Machine-learned estimates follow: all values approximate what the named method would give, and none is a calculation or measurement. Some random noise has been added.

The interfacial work of separation obtained with ML-r2SCAN+rVV10 for the CoAl (110)/Hf-ended HfB<sub>2</sub> (0001) (aluminium diboride structure) interface with a sheet density of 3.5e14 fluorine atoms per cm² (remark: this method has passed no lab check, and failed one on pairs that react) is 2.15 J/m2.
Note on zinc at a site normally held by Ge at an interface site in the Fe/Ge (110) stack (remark: an idealized interface): segregation energy (minimum dopant energy over interface sites minus its energy within the semiconductor) with ML-r2SCAN is about -0.61 eV.
Here the separation energy per unit area (after relaxation, impurity kept on the side that minimizes the energy) for Cr (110) on SrF<sub>2</sub> (111) (fluorite structure) with hydrogen impurities at 1.1e15 cm⁻² between them (remark: not checked against measurements) is given by ML-r2SCAN as 0.14 J/m2.
Note that the ML-HSE06 E_bind (neutral defects, positive if bound) for a vacancy of O next to Si on O's site in cubic Sc2O3 (Ia-3) is 3.8 eV.
With exchange and correlation described by ML-HSE06, the association energy (energy cost of separating the pair) for neutral defects for a nearest-neighbor N_Si–Hfᵢ pair in Si-I is 2.58 eV.
As for an overlayer of Ag (111) on LaOBr (001) (matlockite structure) with titanium impurities at 8.2e14 cm⁻² at the buried interface (remark: this method failed a lab check: a work of adhesion's change between two substrates), the relaxed interfacial work of separation with ML-r2SCAN+rVV10 comes out at 0.8 J/m2.
The ML-r2SCAN prediction for the segregation energy per dopant atom of an interface between Mg and Si (111) containing an interstitial iron atom (remark: an idealized interface) is -1.7 eV.
With ML-HSE06, the vacancy-dopant cluster binding energy (amount by which the neutral cluster lies below all its isolated neutral parts) for the dopant-decorated vacancy MgC3V in α-Ge is 2.41 eV.
Evaluating the pair binding energy (neutral defects, isolated defects minus complex) for Mo on Ge's site next to interstitial Mn in diamond-cubic Ge (Fd-3m) with ML-HSE06 gives 2.5 eV.
Turning to the defect in diamond cubic silicon (No. 227) made by adding the C_i defect to the Al4V cluster, the ML-HSE06 trap binding energy (last interstitial only, all species neutral, positive if trapped) amounts to 4.76 eV.
The table lists the ML-HSE06 binding energy (neutral defects, energy cost of separating the pair) for the (Ru<sub>i</sub> + Sc<sub>Ge</sub>) complex in zinc-blende Si<sub>0.5</sub>Ge<sub>0.5</sub> (compositionally ordered alloy) as about 2.6 eV.
The binding energy (neutral defects, energy cost of separating the pair) that ML-HSE06 assigns to Mo on Ce's site next to interstitial Cl in ceria (CeO2) (Fm-3m) is about 0.9 eV.
Entry for Cu (111) on SrO-ended SrTiO<sub>3</sub> (001) (cubic perovskite structure) with a sheet density of 1.1e15 carbon atoms per cm² where the two meet (remark: not checked against measurements): ML-r2SCAN relaxed separation work = 0.6 J/m2.
Note on the V_N–Pt_i complex in aluminum nitride: E_bind for neutral pair from neutral constituents (> 0 is attractive) with ML-HSE06 is 6.69 eV.
Property: association energy (energy released on pairing) for neutral defects; system: the oxygen-scandium pair (O(i)–Sc(i)) in hafnon (hafnium(IV) silicate); ML-HSE06 value: 5.1 eV.
In ML-HSE06, the complex binding energy for neutral pair from neutral constituents (positive if bound) associated with In on Al's site next to Pt on Al's site in theta-Al2O3 (C2/m) is 0.8 eV.
Result for a layer of Rh (001) on a substrate of LiNbO<sub>3</sub> (11-20) (lithium niobate structure) with 1.00 ML of fluorine sandwiched between them (remark: this method failed a lab check: a work of adhesion's change between two substrates), ML-r2SCAN+rVV10 level, relaxed interfacial work of separation: 0.67 J/m2.
